Estimates from a network trained on simulations for possibly hypothetical materials

ML-DFT (r2SCAN) run on VB (space group Cmcm) finished: highest phonon frequency ω_max = 801 1/cm
ML-DFT (r2SCAN) run on Mn2SiS4 (space group Pnma) finished: highest phonon frequency ω_max = 562 1/cm
ML-DFT (r2SCAN) run on Ca2Zn5Cd3O10 (space group Pna21) finished: highest phonon frequency ω_max = 600 1/cm
ML-r2SCAN+rVV10 run on Zn2Ge2Sb3P (space group Cmm2) finished: highest phonon frequency ω_max = 349 1/cm
ML-DFT (r2SCAN) run on GaBN2 (space group P-1) finished: highest phonon frequency ω_max = 1475 1/cm
ML-DFT (r2SCAN) run on K8Sr4Hf15 (space group P42/mcm) finished: highest phonon frequency ω_max = 175 1/cm
ML-DFT (r2SCAN) run on NbSe (space group P213) finished: highest phonon frequency ω_max = 271 1/cm
ML-DFT (r2SCAN) run on Cr2In2Se3S3 (space group Cmc21) finished: highest phonon frequency ω_max = 358 1/cm
ML-r2SCAN+rVV10 run on Lu2S3 (space group Ia-3) finished: highest phonon frequency ω_max = 348 1/cm
ML-r2SCAN+U run on NdBiO3 (space group Pnma) finished: highest phonon frequency ω_max = 585 1/cm
ML-r2SCAN+U run on MnGa2SeO8 (space group Cmmm) finished: highest phonon frequency ω_max = 831 1/cm
ML-r2SCAN+rVV10 run on Ba2ScInSe5 (space group Cmc21) finished: highest phonon frequency ω_max = 282 1/cm
ML-DFT (r2SCAN) run on CaCdCu4SiTe6 (space group Pmn21) finished: highest phonon frequency ω_max = 354 1/cm
ML-r2SCAN+rVV10 run on BaCaOTe (space group P63mc) finished: highest phonon frequency ω_max = 464 1/cm
ML-DFT (r2SCAN) run on Lu3ScO6 (space group R-3) finished: highest phonon frequency ω_max = 664 1/cm
ML-r2SCAN+rVV10 run on Ca5MgTe6 (space group C2/m) finished: highest phonon frequency ω_max = 240 1/cm